# Estimates from a network trained on simulations for real and hypothetical materials (not calculations)

We ran ML-r2SCAN+U on Cr2Sr3O8 (P1, no. 1) and found that its B0 is 84 GPa.
When a (10-10) slab of Ag3Pd3Sc2 (P63/mmc, no. 194) is calculated with ML-r²SCAN, the work function is 4.15 eV.
When a Be-on-B substitution (BeB) in Ba2MgB2O6 (R-3m, no. 166) (at the allowed chemical potentials that minimize its formation energy) is calculated with ML-r2SCAN with HSE06 band edges (remark: further charges may be stable), the defect formation enthalpy with the Fermi energy at midgap is -0.62 eV.
When glassy In0.2Ge0.39Se0.41 is calculated with ML-r2SCAN with HSE06's shift (remark: a learned potential made the glass; this method failed a lab check), the estimated optical band gap (Tauc) is 0.46 eV.